Learned estimates of DFT results (not first-principles results).

crystal  symmetry  case  functional  remark  result
platinum(II) sulfide  P4_2/m, No. 84  interstitial F atom  an ML model of the study of a defect (r²SCAN, against HSE06's band edges)  further charges may be stable  defect formation energy at mid-gap under the most favorable growth conditions 1.74 eV
SnHf7O16  P1, No. 1  Sn vacancy, at the allowed chemical potentials that minimize its formation energy  ML-r²SCAN with HSE06 band edges  further charges may be stable  midgap formation energy 2.63 eV
Cd4SSe3  R3m  S vacancy, in the growth that favours it most  ML-r²SCAN+rVV10 with HSE06 band edges  further charges may be stable  midgap formation energy 1.11 eV
ZnCu2GeTe3S  Cm, No. 8  Pt replacing Ge, at the allowed chemical potentials that minimize its formation energy  ML-r²SCAN+rVV10 with HSE06 band edges  further charges may be stable  midgap formation energy 2.06 eV
antimony sulfide  C2/m, No. 12  Se replacing S, at the allowed chemical potentials that minimize its formation energy  ML-r²SCAN+rVV10 with HSE06 band edges  further charges may be stable  midgap formation energy 0.00 eV
Lu3ScO6  R-3  Zr on Lu's site, in the growth that favours it most  ML-r²SCAN with HSE06 band edges  further charges may be stable  midgap formation energy -1.43 eV
BaSr3O4  Cmmm  Sm on Sr's site, in the growth that favours it most  ML-r²SCAN with HSE06 band edges  further charges may be stable  midgap formation energy -1.67 eV
In(SeO3)(OH)  P-1  Sn on In's site, in the growth that favours it most  ML-r²SCAN with HSE06 band edges  further charges may be stable  midgap formation energy 0.51 eV
ThLaBO5  P3_1, No. 144  O vacancy, at the allowed chemical potentials that minimize its formation energy  ML-r²SCAN with HSE06 band edges  further charges may be stable  midgap formation energy -0.41 eV
BaW3O10  P21/c  interstitial Ba, in the growth that favours it most  ML-r²SCAN with HSE06 band edges  further charges may be stable  midgap formation energy 1.22 eV
GaScCu2O4  P-3m1, No. 164  Ho replacing Sc, at the allowed chemical potentials that minimize its formation energy  ML-r²SCAN with HSE06 band edges  further charges may be stable  midgap formation energy 0.59 eV
CaB4S7  Pmn2_1, No. 31  Si replacing B, at the allowed chemical potentials that minimize its formation energy  ML-r²SCAN with HSE06 band edges  further charges may be stable  midgap formation energy 1.39 eV